Output of a DFT surrogate for real and hypothetical materials (not first-principles results):

With ML-r2SCAN+rVV10, we obtain for MnI₂ in bilayer form (remark: this method failed a lab check) a work of separation W_sep of 0.20 J/m2.